Estimated by a model fitted to DFT

With ML-HSE06, we obtain for a cobalt atom at an interstitial site beside substitutional lutetium on the calcium sublattice in cubic CaF2 an equilibrium binding energy at the conduction band's bottom of 0.23 eV.

Calculations on the As_Si-Li_i complex in quartz (SiO2) (P3221) with ML-HSE06 yield a binding energy (positive if they attract) (As_Si(+1) + Li_i(+1) → As_Si–Li_i(+2)) of -1.31 eV.

Calculations on the nearest-neighbour pair of Co occupying one Si site and the In_Ge substitutional defect in zinc-blende SiGe (F-43m) (an ordered alloy) with ML-HSE06 yield a neutral-state association energy of 0.7 eV.

Calculations on a complex of boron substituting for carbon and gallium on the carbon site in 4H-SiC with estimated HSE06 yield an energy lowering upon pairing, B_C(0) + Ga_C(0) → B_C–Ga_C(0) of 1.28 eV.

Calculations on a vacant gallium site paired with a lithium interstitial in β-Ga2O3 with ML-predicted HSE06 yield a binding energy of the complex formed via v_Ga(0) + Li_i(+1) → v_Ga–Li_i(+1) of 1.5 eV.

Calculations on a Na atom occupying an Al site paired with a vacant As site in zinc-blende AlAs with ML-estimated HSE06 yield a fixed-charge binding energy for Na_Al(-2) + v_As(0) → Na_Al–v_As(-2) of 1.4 eV.

Calculations on Ga on the N sublattice immediately neighbouring Se substituting for O in orthorhombic Si2N2O with estimated HSE06 yield a Fermi-level-dependent binding energy at mid-gap of 0.65 eV.

Calculations on a complex of Cl on the Te site and substitutional Sb on the Cd sublattice in zinc-blende CdTe with ML-estimated HSE06 yield a fixed-charge binding energy for Cl_Te(+1) + Sb_Cd(+1) + 2 e⁻ → Cl_Te–Sb_Cd(0) of 0.38 eV.

With surrogate HSE06, we obtain for Al on Hf's site next to Sr on Hf's site in HfO2 (Pca21) a fixed-charge binding energy for Al_Hf(0) + Sr_Hf(0) → Al_Hf–Sr_Hf(0) of 1.45 eV.

Calculations on a complex of manganese at a gallium site and a Zn_Ga substitution in ZB GaAs with ML-estimated HSE06 yield a fixed-charge binding energy for Mn_Ga(+1) + Zn_Ga(-1) → Mn_Ga–Zn_Ga(0) of 0.31 eV.

With ML-predicted HSE06, we obtain for the As_Zr-Ca_Zr complex in monoclinic ZrO2 an energy released by the reaction As_Zr(+1) + Ca_Zr(0) → As_Zr–Ca_Zr(+1) of 0.78 eV.

Calculations on a complex of a single Mg atom replacing Al and one Cu atom in place of a host Al atom at nearest-neighbour separation in sapphire (Al2O3) with ML-estimated HSE06 yield a charge-conserving binding energy for Cu_Al(0) + Mg_Al(-1) → Cu_Al–Mg_Al(-1) of 0.25 eV.

With ML-estimated HSE06, we obtain for the 1NN complex of Hf on the Ga sublattice with a single Ta atom replacing In in CuAu-I ordered InGaAs2 (P-4m2) (an ordered alloy) a fixed-charge binding energy (q = +2) of -0.17 eV.

With ML-estimated HSE06, we obtain for interstitial Na paired with substitutional Te on the P site at nearest-neighbour distance in zinc-blende GaP (F-43m) a neutral binding energy of -0.19 eV.

With ML-HSE06, we obtain for a missing tungsten atom beside lithium in place of one tungsten atom in 2H-WSe2 (P63/mmc) an energy lowering upon pairing, Li_W(-1) + v_W(-1) → Li_W–v_W(-2) of 1.78 eV.

Calculations on a complex of substitutional Ag on the Al site and the Al monovacancy at nearest-neighbour separation in wurtzite AlN with surrogate HSE06 yield a neutral binding energy of 1.41 eV.